Machine-learning estimates, not calculations

[ML-predicted hybrid DFT (HSE06)] InGaZnO4 [P2/m], Na on Zn's site next to P on Ga's site, an ordered alloy: binding energy (positive if they attract) (between neutral defects) = 3.39 eV
[ML-hybrid DFT (HSE06)] alpha-Al2O3 [R-3c], Mg on Al's site next to W on Al's site: binding energy (positive if they attract) (Mg_Al(-1) + W_Al(+3) → Mg_Al–W_Al(+2)) = 1.35 eV
[ML-estimated hybrid DFT (HSE06)] wurtzite gallium(III) nitride [P63mc], Sb–Li complex (Sb(Ga)–Li(i)): binding energy (positive if they attract) (Sb_Ga(+2) + Li_i(+1) + 2 e⁻ → Sb_Ga–Li_i(+1)) = -0.21 eV
[ML-hybrid DFT (HSE06)] diamond cubic silicon, Hf–Zn complex (Hf(Si)–Zn(Si)) (remark: shallow levels aren't counted): transition level above valence band (-1/-2) = 0.95 eV
[ML-predicted hybrid DFT (HSE06)] beta-silicon nitride [P63/m], Mn–S complex (Mn(Si)–S(N)): binding energy (positive if they attract) (Fermi level at the conduction band's bottom) = -0.23 eV
[ML-estimated hybrid DFT (HSE06)] rutile TiO2 [P42/mnm], interstitial Li next to interstitial Mn (remark: shallow levels aren't counted): transition level above valence band (+3/+2) = 2.24 eV
[surrogate hybrid DFT (HSE06)] CuAu-I ordered InGaAs2 [P-4m2], C on Ga's site next to interstitial Ni, an ordered alloy: binding energy (positive if they attract) (Fermi level at the valence band's top) = 0.09 eV
[estimated hybrid DFT (HSE06)] beta-Ga2O3 [C2/m], Li on Ga's site next to Mo on Ga's site: binding energy (positive if they attract) (Li_Ga(-1) + Mo_Ga(+2) → Li_Ga–Mo_Ga(+1)) = 2.23 eV
[ML-hybrid DFT (HSE06)] hexagonal boron nitride, N–Na complex (N(B)–Na(i)) (remark: shallow levels aren't counted): transition level above valence band (0/-1) = 4.46 eV
[ML-predicted DFT (r2SCAN)] zincblende gallium antimonide, V(Ga)-mediated Ti(Ga) diffusion, net charge 0: migration barrier = 1.6 eV
[surrogate hybrid DFT (HSE06)] ordered Hf0.5Zr0.5O2 [Pc], Ca–N complex (Ca(Hf)–N(O)), alloy with ordered site occupancy (remark: shallow levels aren't counted): transition level above valence band (+2/+1) = 1.69 eV
[ML-predicted hybrid DFT (HSE06)] diamond-cubic germanium, F–Sb complex (F(Ge)–Sb(Ge)): binding energy (positive if they attract) (F_Ge(-1) + Sb_Ge(+1) → F_Ge–Sb_Ge(0)) = 1.25 eV